Task: estimate the ML-r²SCAN result for Y3Mn4Pd27Ru2 (space group P4/mmm).
Answer: highest plasma frequency ωp in any direction 3.35 eV

Task: estimate the ML-r2SCAN+U result for Ac2Mo2O7 (space group I41/a).
Answer: VB1–VB2 splitting in the spin channel of the VBM 0.008 eV

Task: estimate the ML-r²SCAN result for Y5Sc5TaNi8W (space group #123).
Answer: electronic density of states at the Fermi level N(EF) 0.78 per eV per atom

Task: estimate the ML-r²SCAN result for Zr4C3 (space group #166).
Answer: λ_dip (reflectance) 517 nm